Within ML-HSEsol, CoTiTa3O10 (space group P63/mmc, No. 194) is found to have an estimated Eg of 1.08 eV. Within ML-HSE06 hybrid DFT, Rb5CeO4 (space group Pbca, No. 61) is found to have an estimated Eg of 1.06 eV. Within ML-HSE06 hybrid DFT, Rb2KAlCl6 (space group Fm-3m, No. 225) is found to have an estimated Eg of 6.06 eV. RbKLi2I4 (space group P2/m, No. 10) was studied in ML-HSE06 hybrid DFT, where its estimated Eg equals 4.90 eV. SrAc2H8 (space group Immm, No. 71) was studied in ML-HSE06 hybrid DFT, where its estimated Eg equals 2.49 eV. Within ML-HSE06 hybrid DFT, Rb2MnCl3F (space group Immm, No. 71) is found to have an estimated Eg of 5.39 eV. RbCuUTe3 (space group Cmcm, No. 63) was studied in ML-HSE06 hybrid DFT, where its estimated Eg equals 1.51 eV. Be3CoS2N5 (space group R-3) was studied in ML-HSE06 hybrid DFT, where its estimated Eg equals 2.06 eV. Within ML-HSE06 hybrid DFT, AgCu3Co4O12 (space group Im-3, No. 204) is found to have an estimated Eg of 0.00 eV. Within ML-HSE06 hybrid DFT, Cs9Tb2Ho4Cr3S18 (space group P63) (remark: 4f levels left out) is found to have an estimated Eg of 2.13 eV. InSbO4 (space group P-421m) was studied in ML-HSE06 hybrid DFT, where its estimated Eg equals 2.52 eV. Within ML-HSE06 hybrid DFT, Ca3CeMnAsIrO7 (space group P4/nmm) is found to have an estimated Eg of 0.00 eV. Ba2Sr(AsO4)2 (space group R-3m) was studied in ML-HSE06 hybrid DFT, where its estimated Eg equals 6.26 eV. Cd8Hg4Se3S9 (space group P21/c, No. 14) was studied in ML-GW (G0W0 from r²SCAN), where its estimated Eg equals 1.63 eV. Within ML-HSE06 hybrid DFT, MgGa2H8 (space group P-3m1, No. 164) is found to have an estimated Eg of 5.47 eV. Within ML-HSE06+D3, AlMoTiSe3S (space group C222, No. 21) is found to have an estimated Eg of 0.97 eV.